Estimated by a model fitted to DFT

[ML-r²SCAN+rVV10] Sr2Sn (001) with a tantalum diarsenide (20-1) overlayer (remark: this method failed a lab check: work of separation): ideal work of separation = 1.6 J m-2